Values estimated by a neural network for real and hypothetical materials:

ML-r²SCAN with HSE06 band edges gives Zr3Si2 on AlN(10-10) (remark: this method failed a lab check) an n-SBH of 2.40 eV.

ML-r²SCAN with HSE06 band edges predicts that ScB12 on CdSe(000-1) (remark: this method failed a lab check) has an n-SBH of -0.13 eV.

ML-r²SCAN with HSE06 band edges gives the interface between Mg₃La and β-Ga₂O₃(001) (remark: this method failed a lab check) an n-SBH of -0.17 eV.

ML-r²SCAN with HSE06 band edges gives the interface between NbZn₃ and 4H-SiC(0001) (remark: this method failed a lab check) an n-SBH of 1.25 eV.

ML-r²SCAN with HSE06 band edges predicts that the interface between MgIr₂ and InAs(001) (remark: this method failed a lab check) has an n-SBH of -0.44 eV.

ML-r²SCAN with HSE06 band edges gives the interface between LaZn₄ and AlGaN₂(0001̄) (remark: this method failed a lab check) an n-SBH of 2.21 eV.

ML-r²SCAN with HSE06 band edges gives Mo2B on Si(001) (remark: this method failed a lab check) an n-SBH of 0.48 eV.

ML-r²SCAN with HSE06 band edges gives the interface between Ta₂C and CdS(0001) (remark: this method failed a lab check) an n-SBH of -0.24 eV.

ML-r²SCAN with HSE06 band edges predicts that NiAl on 4H-SiC(0001) (remark: this method failed a lab check) has an n-SBH of 1.30 eV.

ML-r²SCAN with HSE06 band edges predicts that the interface between Ag₃In and Si(110), with Sc segregation (remark: this method failed a lab check) has an n-SBH of 0.50 eV.

ML-r²SCAN with HSE06 band edges gives the interface between Nb₃Ir and c-BN(001) (remark: this method failed a lab check) an n-SBH of 3.46 eV.

ML-r²SCAN with HSE06 band edges gives the interface between LaRh₂ and CdTe(110) (remark: this method failed a lab check) an n-SBH of -0.08 eV.

ML-r²SCAN with HSE06 band edges gives the interface between ScCo₂ and 3C-SiC(001) (remark: this method failed a lab check) an n-SBH of 0.39 eV.

ML-r²SCAN with HSE06 band edges predicts that HfPd3 on ZnO(000-1) (remark: this method failed a lab check) has an n-SBH of 0.48 eV.

ML-r²SCAN with HSE06 band edges gives TiAl2 on GaP(001) (remark: this method failed a lab check) an n-SBH of 0.95 eV.

ML-r²SCAN with HSE06 band edges gives the interface between Rh₃Se₈ and GaAs(110) (remark: this method failed a lab check) an n-SBH of 0.69 eV.

ML-r²SCAN with HSE06 band edges gives YPb3 on Si(110), with segregated Er (remark: this method failed a lab check; 4f levels left out) an n-SBH of 0.48 eV.

ML-r²SCAN with HSE06 band edges gives Co2Si on Si(111), with segregated La (remark: this method failed a lab check) an n-SBH of 0.31 eV.

ML-r²SCAN with HSE06 band edges predicts that the interface between Ta₃Sb and AlGaN₂(0001) (remark: this method failed a lab check) has an n-SBH of 1.23 eV.

ML-r²SCAN with HSE06 band edges predicts that the interface between La₅Si₃ and SiGe(110) (remark: this method failed a lab check) has an n-SBH of 0.66 eV.

ML-r²SCAN with HSE06 band edges predicts that the interface between NbO and AlGaAs₂(001) (remark: this method failed a lab check) has an n-SBH of 1.06 eV.

ML-r²SCAN with HSE06 band edges predicts that the interface between Ti₃AlC₂ and InAs(001) (remark: this method failed a lab check) has an n-SBH of -0.50 eV.

ML-r²SCAN with HSE06 band edges gives the interface between MoP and ZnO(0001) (remark: this method failed a lab check) an n-SBH of -0.11 eV.

ML-r²SCAN with HSE06 band edges gives LaNi3 on diamond(001) (remark: this method failed a lab check) an n-SBH of 4.19 eV.

ML-r²SCAN with HSE06 band edges predicts that ScAg on InAlP2(001) (remark: this method failed a lab check) has an n-SBH of 0.80 eV.

ML-r²SCAN with HSE06 band edges gives the interface between Re and Ge(110) (remark: this method failed a lab check) an n-SBH of 0.46 eV.

ML-r²SCAN with HSE06 band edges gives the interface between RuB₂ and Si(110) (remark: this method failed a lab check) an n-SBH of 0.59 eV.

ML-r²SCAN with HSE06 band edges predicts that the interface between V₄As₃ and BP(001) (remark: this method failed a lab check) has an n-SBH of 1.14 eV.

ML-r²SCAN with HSE06 band edges gives the interface between ScNi₂ and ZnS(001) (remark: this method failed a lab check) an n-SBH of 0.88 eV.

ML-r²SCAN with HSE06 band edges gives the interface between NbN and Si(111), with Sb segregation (remark: this method failed a lab check) an n-SBH of 0.38 eV.

ML-r²SCAN with HSE06 band edges predicts that the interface between LaNi₃ and H-terminated diamond(001) (remark: this method failed a lab check) has an n-SBH of 3.28 eV.

ML-r²SCAN with HSE06 band edges predicts that the interface between Hf₂Si and AlGaN₂(0001) (remark: this method failed a lab check) has an n-SBH of 0.78 eV.